{"formula": "Ga₂AsP(001) [zincblende (100)]/Lu₂O₃(110)", "xc": "ML-r²SCAN+rVV10", "remark": "this method failed a lab check", "work of separation [J/m^2]": 1.43}
{"formula": "interface between VPt and Si(111), with Ga segregated at the interface", "xc": "ML-r²SCAN with HSE06 band edges", "remark": "this method failed a lab check", "electron Schottky barrier [eV]": 0.70}
{"formula": "a-In₃₀Ag₂₉S₄₁", "xc": "ML-r2SCAN", "remark": "a learned potential made the glass", "static dielectric constant": 19.3}
{"formula": "amorphous 53.7TiO₂-22Nb₂O₅-24.4SiO₂ (mol%)", "xc": "ML-r²SCAN with HSE06's shift", "remark": "a learned potential made the glass; this method failed a lab check", "predicted Tauc-plot optical bandgap [eV]": 4.21}
{"formula": "monolayer h-BN on Td-WTe2", "xc": "ML-r²SCAN+rVV10 with HSE06 band edges", "remark": "this method failed a lab check", "electron Schottky barrier [eV]": 3.49}
{"formula": "K₂Na₂HgBi₂", "sg": "P2₁", "xc": "ML-r²SCAN+rVV10", "valence-band hole effective mass [m₀]": 1.05}
{"formula": "Cs3Be21In2Bi14P31", "sg": "P-3", "xc": "ML-r²SCAN+rVV10", "effective mass of electrons [m₀]": 0.42}
{"formula": "DyWO₄Cl", "sg": "C2/m", "case": "oxygen vacancy (VO), at the chemical potential limit most favorable to the defect", "xc": "ML-r²SCAN with HSE06 band edges", "remark": "further charges may be stable", "formation energy with the Fermi level at midgap [eV]": 1.72}